In7CoH15 (#189) by ML-r2SCAN => phonon-limited resistivity at 300 K 45.4 μΩ cm
YPd5Al2 (#139) by ML-r2SCAN => phonon-limited resistivity at 300 K 9.3 μΩ cm
Pr3Cd8 (#166) by ML-r2SCAN => phonon-limited resistivity at 300 K 69 μΩ cm
Sc3Bi2Se (#194) by ML-r2SCAN => phonon-limited resistivity at 300 K 49 μΩ cm
ZrHf4N6 (#63) by ML-PBEsol => phonon-limited resistivity at 300 K 47 μΩ cm
Cu4NiB2 (#139) by ML-r2SCAN => phonon-limited resistivity at 300 K 11.0 μΩ cm
Ti3SnN (Cmcm) by ML-r2SCAN => phonon-limited resistivity at 300 K 40.2 μΩ cm
Cu2PtAl (#225) by ML-PBEsol => phonon-limited resistivity at 300 K 5.8 μΩ cm
LaRhGe2 (#63) by ML-r2SCAN => phonon-limited resistivity at 300 K 33.9 μΩ cm
U3Ga2C3N (#225) by ML-PBEsol => phonon-limited resistivity at 300 K 93 μΩ cm
Co7Ni2 (#162) by ML-r2SCAN => phonon-limited resistivity at 300 K 3.18 μΩ cm
LiYPb2As2 (#164) by ML-r2SCAN => phonon-limited resistivity at 300 K 77 μΩ cm